Estimated by a model fitted to DFT

ML-predicted r²SCAN+rVV10 gives YMg(100) [Pm-3m]/RbBr(100) [Fm-3m] (remark: this method failed a lab check: work of separation) a W_sep of 0.32 J/m².
ML-predicted r²SCAN+rVV10 gives Im-3m Na(110) on P-3m1 TiSe2(0001) a W_sep of 1.19 J/m².